Machine-learning estimates, not calculations

formula & space group & case & method & remark & result \\
\hline
GaN & - & carbon-oxygen pair (C_Ga–Oᵢ) & ML-estimated HSE & - & pairing energy (energy cost of separating the pair) for (C_Ga-Oᵢ)⁺² from C_Ga⁺¹ + Oᵢ⁺¹ 1.3 eV \\
AlN & - & lutetium-titanium pair (Lu_Al–Ti_Al) & ML-estimated HSE & - & pairing energy (energy cost of separating the pair) for (Lu_Al-Ti_Al)⁰ from Lu_Al⁰ + Ti_Al⁰ 0.15 eV \\
molybdenite (MoS₂) & P6₃/mmc, #194 & magnesium-selenium pair (Mg_Mo–Se_S) & ML-estimated HSE & - & pairing energy (energy cost of separating the pair) for (Mg_Mo-Se_S)⁻¹ from Mg_Mo⁻¹ + Se_S⁰ 0.18 eV \\
GaP & - & fluorine interstitial migration, q=+1 & ML-estimated HSE & - & migration barrier 1.96 eV \\
MgO & - & vacancy-nickel pair (V_O–Niᵢ) & estimated HSE & - & pairing energy (energy cost of separating the pair) for Fermi level at the valence band maximum -1.98 eV \\
Cu2O & Pn-3m & La on Cu's site next to Mo on Cu's site & ML-estimated HSE & shallow levels aren't counted & (+3/+2) charge transition level above the VBM 0.58 eV \\
monoclinic HfO2 & P21/c & Si on O's site next to interstitial Cu & surrogate HSE & shallow levels aren't counted & (-1/-3) charge transition level above the VBM 5.3 eV \\
cubic In₂O₃ & - & arsenic-calcium pair (As_In–Ca_In) & ML-predicted HSE & shallow levels aren't counted & (+2/+1) charge transition level above the VBM 0.21 eV \\
monoclinic ZrO2 & P21/c & F on O's site next to interstitial Zr & ML-HSE & shallow levels aren't counted & (-1/-2) charge transition level above the VBM 5.11 eV \\
Al2O3 & R-3c & Zn migration by the interstitial mechanism, corundum, charge 0 & estimated r²SCAN & - & migration barrier 1.32 eV \\
alpha-quartz SiO₂ & P3₂21, #154 & fluorine-selenium pair (F_O–Se_O) & estimated HSE & - & pairing energy (energy cost of separating the pair) for (F_O-Se_O)⁺² from F_O⁺¹ + Se_O⁺¹ -0.42 eV \\
Si & - & silver-nitrogen pair (Ag_Si–Nᵢ) & ML-predicted HSE & shallow levels aren't counted & (0/-1) charge transition level above the VBM 0.78 eV \\